## Sc3Si2O6Cl5 (C2/m), neutral Si vacancy, Si-rich
ML-r2SCAN meta-GGA results
defect formation enthalpy ΔH_f: 12.78 eV

## Si₆As₈Se₃ (P31m)
ML-r2SCANh results
static k value: 9.2

## BaCu₂F₈ (I422)
ML-HSE06 hybrid DFT results
high-frequency dielectric constant: 2.29

## RuIr₂ (112̄1) (P3̄m1)
ML-BEEF-vdW, on RPBE's structures results
E_ads(S) from BEEF-vdW: -2.18 eV

## 2L-BiSe₂O₅(OH)
ML-r2SCAN+rVV10 results
remark: this method failed a lab check
W_sep: 0.300 J m⁻²

## GaZr/Al₂O₃
ML-r2SCAN meta-GGA results
remark: a learned potential made the glass; this method failed a lab check
effective work function (EWF): 3.82 eV

## TaO₂(100) [P4₂/mnm] on a MoSe₂(0001) [P6₃/mmc] substrate
ML-r2SCAN+rVV10 with HSE06 band edges results
remark: this method failed a lab check
barrier height Φ_Bn: 0.58 eV

## Mg₈As₅Cl (I4̄)
ML-HSE06 hybrid DFT results
estimated bandgap: 1.98 eV

## Cu₃Mn (Pm3̄n)
ML-r2SCAN meta-GGA results
plasma frequency: 4.03 eV

## Cd₂SeTe(110) contacted by Au₃In
ML-r2SCAN meta-GGA results
energy per unit interface area: 0.38 J m⁻²

## V2F7 (Imma), interstitial Li
ML-DD-RSH-CAM results
remark: further charges may be stable
trap level E_t − E_v (+1/0): 4.29 eV

## Sr₄NiGe₆S₁₅O₂ (P1̄)
ML-r2SCAN meta-GGA results
estimated bandgap: 1.50 eV